crystal	theory	remark	mass density [g/cm³]
amorphous (Y2O3)0.274(HfO2)0.51(SiO2)0.217	ML-r2SCAN+rVV10	a learned potential made the glass	6.53
amorphous Fe75Ca12Si9Al4 oxide	ML-r2SCAN+rVV10	a learned potential made the glass	4.44
amorphous Zr0.91Na0.09O1.2N0.444	ML-r2SCAN+rVV10	a learned potential made the glass	5.37
amorphous Al0.79La0.14B0.07O0.863N0.425	ML-r2SCAN+rVV10	a learned potential made the glass	3.69
amorphous Ga31Te59Se10	ML-r2SCAN+rVV10	a learned potential made the glass	5.31
amorphous Si17Te34Se49	ML-r2SCAN+rVV10	a learned potential made the glass	4.35
amorphous Si73Bi27 oxide	ML-r2SCAN+rVV10	a learned potential made the glass	4.09
amorphous Hf63Sc33Si4 oxide	ML-r2SCAN+rVV10	a learned potential made the glass	7.59
Fe73Mo15Co12 glass	ML-r²SCAN	a learned potential made the glass	8.31
amorphous BaAlHfOxNy (Ba:Al:Hf = 57:39:4, O:N = 50:50)	ML-r2SCAN+rVV10	a learned potential made the glass	4.94
amorphous (SiO2)0.485(B2O3)0.22(P2O5)0.167(Nb2O5)0.129	ML-r2SCAN+rVV10	a learned potential made the glass	2.64
amorphous Si0.84Ba0.16O0.306N1.023	ML-r2SCAN+rVV10	a learned potential made the glass	3.48
Mo66Ta25B9 glass	ML-r²SCAN	a learned potential made the glass	11.54
amorphous Sn58Mg36Ga6 oxide	ML-r2SCAN+rVV10	a learned potential made the glass	5.61
amorphous Ca35B33Si32 oxide	ML-r2SCAN+rVV10	a learned potential made the glass	2.58
amorphous (SnO2)0.514(ZnO)0.343(Al2O3)0.12(P2O5)0.023	ML-r2SCAN+rVV10	a learned potential made the glass	5.57
amorphous Ge19Sb5Te11Se65	ML-r2SCAN+rVV10	a learned potential made the glass	4.49
amorphous (SnO2)0.79(GeO2)0.12(ZnO)0.09	ML-r2SCAN+rVV10	a learned potential made the glass	6.28
amorphous Al0.62Si0.38O0.596N0.729	ML-r2SCAN+rVV10	a learned potential made the glass	3.04
amorphous La0.61Hf0.39O0.229N0.977	ML-r2SCAN+rVV10	a learned potential made the glass	7.54
Fe56W5P39 glass	ML-r²SCAN	a learned potential made the glass	7.14
amorphous Si32Sn4Te64	ML-r2SCAN+rVV10	a learned potential made the glass	4.48
amorphous (Ga2O3)0.637(Al2O3)0.133(WO3)0.177(SnO2)0.053	ML-r2SCAN+rVV10	a learned potential made the glass	5.22
amorphous Hf0.76Sr0.12Si0.12O0.807N0.715	ML-r2SCAN+rVV10	a learned potential made the glass	8.47
amorphous W49Ge25In18P8 oxide	ML-r2SCAN+rVV10	a learned potential made the glass	5.09
amorphous Ga30Si11Se59	ML-r2SCAN+rVV10	a learned potential made the glass	4.36
amorphous (Y2O3)0.83(P2O5)0.17	ML-r2SCAN+rVV10	a learned potential made the glass	4.81
amorphous (SiO2)0.492(SrO)0.415(Al2O3)0.093	ML-r2SCAN+rVV10	a learned potential made the glass	3.38
amorphous Ga26Ge7As35Se32	ML-r2SCAN+rVV10	a learned potential made the glass	4.86
amorphous Fe27B36P37	ML-r²SCAN	a learned potential made the glass	4.91
amorphous (SiO2)0.52(BaO)0.48	ML-r2SCAN+rVV10	a learned potential made the glass	4.21
amorphous Sn25Sb9Te66	ML-r2SCAN+rVV10	a learned potential made the glass	5.98